Estimated by a model fitted to DFT

cubic ZnCr2O4(100)/rhombohedral KSmS2(10-14) interface by surrogate r2SCAN+rVV10 => work of separation 1.3 J/m²